## Im-3 IrP3(100) with a Pm-3m HoHg(111) overlayer
ML-r2SCAN+rVV10 results
remark: this method failed a lab check
work of separation: 3.21 J/m²